Learned estimates of DFT results for real and hypothetical materials (not calculations).

When Na₃LaAs₂ [P-3m1, No. 164] is calculated with ML-r2SCAN, the mean electron effective mass is 0.53 electron masses.
When Ho2CuZr4O12 [P-1] is calculated with ML-r2SCAN, the mean electron effective mass is 10.2 electron masses.